Properties predicted by machine learning for possibly hypothetical materials.

[ML-r2SCAN+rVV10] C6H4Cl3N (space group P21): predicted band gap = 3.75 eV
[ML-r2SCAN+rVV10] Na2S9Si4 (space group P-1): predicted band gap = 3.30 eV
[ML-r2SCAN+rVV10] La2O5Sb (space group P2_1): predicted band gap = 2.28 eV
[ML-r2SCAN] IrAgZn2 (space group C2): predicted band gap = 0.00 eV
[ML-r2SCAN+U] Rb2Fe8O13 (space group R-3m): predicted band gap = 1.97 eV
[ML-r2SCAN] C4Ta3Zr (space group I4/mmm): predicted band gap = 0.00 eV
[ML-r2SCAN] Al20LaMo2 (space group Fd-3m): predicted band gap = 0.00 eV
[ML-r2SCAN] Cu2Pd3Pt (space group Immm): predicted band gap = 0.00 eV